Calculated results with some random noise added

Q: What does approximate HSE06 give for the Ca_Hf-La_Hf pair in monoclinic HfO2 [P21/c] (remark: the host may rearrange around Ca_Hf–La_Hf(0); the host may rearrange around Ca_Hf–La_Hf(-1))?
A: The energy of the 0/-1 transition above the valence band top is 0.93 eV.